Machine-learning estimates, not calculations

Within estimated r2SCAN+rVV10, cubic LuMg(110) covered by CsCl-type NdCd(110) is found to have a work of separation of 2.22 J/m².
cubic FeRh(110) covered by cubic Fe3O4(110) was studied in estimated r2SCAN+rVV10, where its work of separation equals 2.57 J/m².
orthorhombic YF3(010) covered by orthorhombic BaBr2(100) was studied in estimated r2SCAN+rVV10, where its work of separation equals 0.32 J/m².
cubic CrN(100) covered by TiO2(100) (P4_2/mnm) was studied in estimated r2SCAN+rVV10, where its work of separation equals 1.67 J/m².
tetragonal Sn(100) covered by tetragonal SrGa4(103) was studied in estimated r2SCAN+rVV10, where its work of separation equals 1.09 J/m².
Fd-3m Ti2C(100) on Pbcn FeAl3Si2(001) was studied in estimated r2SCAN+rVV10, where its work of separation equals 3.61 J/m².
Within estimated r2SCAN+rVV10, P-421c Pd4Se(110) on Pnma Ru2Si(001) is found to have a work of separation of 3.77 J/m².
Within estimated r2SCAN+rVV10, La(111) on ZnWO4(010) (wolframite structure) (remark: this method failed a lab check: a work of adhesion's change between two substrates) is found to have a work of separation of 1.84 J/m².
Within estimated r2SCAN+rVV10, rhombohedral InF3(01-12) covered by tetragonal CuGaS2(101) is found to have a work of separation of 0.89 J/m².
hexagonal Ta3AlC2(0001) covered by tetragonal TiAl(001) was studied in estimated r2SCAN+rVV10, where its work of separation equals 5.33 J/m².
a CuZn(110)/TiSi2(001) (C54 structure) stack was studied in estimated r2SCAN+rVV10 (remark: this method has passed no lab check, and failed one on pairs that react), where its work of separation equals 2.76 J/m².
Within estimated r2SCAN+rVV10, L12 ThRh3(111) covered by orthorhombic Pd2B(101) is found to have a work of separation of 4.12 J/m².